Estimates for ideal, clean interfaces

When lithium(110) deposited on disilicon dinitride oxide (010) is calculated with ML-estimated r²SCAN+rVV10 (remark: this method failed its lab check), the work of separation (WoS) is 2.52 J/m².
We ran ML-estimated r²SCAN+rVV10 on tetragonal tantalum arsenide (101) on a cubic TiRu(100) substrate and found that its work of interfacial separation is 4.14 J/m².
We ran ML-estimated r²SCAN+rVV10 on trigonal Co2AlSi2(0001) on a cubic Cu3Au(111) substrate and found that its work of interfacial separation is 2.81 J/m².
We ran ML-estimated r²SCAN+rVV10 on cubic tantalum nitride (100) on a rhombohedral SrZrN2(10-14) substrate (remark: this method failed a lab check: work of separation) and found that its work of interfacial separation is 1.27 J/m².
We ran ML-estimated r²SCAN+rVV10 on cubic SnF3(110) on a tetragonal silver indium selenide (110) substrate and found that its work of interfacial separation is 0.33 J/m².
We ran ML-estimated r²SCAN+rVV10 on hexagonal aluminum diboride (0001) on a hexagonal scandium diboride (0001) substrate and found that its work of interfacial separation is 4.58 J/m².
We ran ML-estimated r²SCAN+rVV10 on orthorhombic hafnium disilicide (010) on a tetragonal rubidium tetrafluoroaluminate (111) substrate (remark: this method failed a lab check: work of separation) and found that its work of interfacial separation is 1.02 J/m².
We ran ML-estimated r²SCAN+rVV10 on rhodium(111) deposited on Al-terminated lithium aluminate (101) (remark: this method failed a lab check: a work of adhesion's change between two substrates) and found that its work of separation (WoS) is 1.56 J/m².
We ran ML-estimated r²SCAN+rVV10 on monoclinic tantalum diarsenide (10-1) on a cubic niobium(100) substrate and found that its work of interfacial separation is 3.41 J/m².
When cubic PtIn2(111) on an orthorhombic ZrPtGe(100) substrate is calculated with ML-estimated r²SCAN+rVV10, the work of interfacial separation is 2.59 J/m².
We ran ML-estimated r²SCAN+rVV10 on tetragonal Nb4N5(001) on a cubic niobium(110) substrate and found that its work of interfacial separation is 3.67 J/m².
We ran ML-estimated r²SCAN+rVV10 on Fd-3m Ti2C(100) on Pm-3m SrMg(100) and found that its work of interfacial separation is 1.87 J/m².
We ran ML-estimated r²SCAN+rVV10 on cubic palladium diarsenide (111) on a hexagonal Y5Ge3(0001) substrate and found that its work of interfacial separation is 2.96 J/m².
We ran ML-estimated r²SCAN+rVV10 on cubic holmium nitride (100) on an orthorhombic Ba2ZnBi2(011) substrate and found that its work of interfacial separation is 0.71 J/m².
When orthorhombic Pd7Se4(010) on a cubic iridium(111) substrate is calculated with ML-estimated r²SCAN+rVV10, the work of interfacial separation is 2.77 J/m².
When trigonal tantalum hemicarbide (0001) on a hexagonal beryllium oxide (0001)A substrate is calculated with ML-estimated r²SCAN+rVV10 (remark: this method failed a lab check: work of separation), the work of interfacial separation is 3.18 J/m².